Estimates, from a fitted model

Sr3B2MoH2O9 (RT): ML-estimated low-frequency dielectric constant = 14